Estimates for ideal, clean interfaces

[surrogate r2SCAN+rVV10] C2/m Sr2Ru3O10(100) on P4/mmm MnPt(101): separation work = 2.2 J m⁻²
[surrogate r2SCAN+rVV10] Im-3m W(111) on P-6m2 TaN(10-10): separation work = 3.05 J m⁻²